Neural-network predictions for possibly hypothetical materials:

BaSnO3/LaScxIn1−xO3 (x = 0.5) heterostructure on a (001) SrZrO3 substrate by an ML model of a dielectric-dependent hybrid with spin–orbit coupling (remark: this method failed a lab check) => VBO (BaSnO3 − LaSc0.5In0.5O3) -0.52 eV
Ba4Al3Ge (space group Pmm2) by ML-r2SCAN => plasma energy ħω_p 1.74 eV
novgorodovaite (Ca2(C2O4)Cl2·2H2O), substitutional nitrogen impurity at the oxygen site by ML-HSE06 (remark: further charges may be stable) => transition level ε(0/-1) measured from the VBM 3.29 eV
Ag(111) (Fm-3m) grown on RuAl(110) (Pm-3m) by ML-r²SCAN+rVV10 (remark: this method failed a lab check) => work of separation W_sep 2.82 J/m2